Machine-learning estimates, not calculations

ML-predicted HSE06 gives Mg on Si's site next to interstitial Si in 4H-SiC in P63mc an association energy for Mg_Si(0) + Si_i(+2) → Mg_Si–Si_i(+2) of 2.52 eV. ML-r2SCAN predicts that the 0 state of mobile interstitial Se in HfO2 (monoclinic) has a migration barrier of 2.06 eV.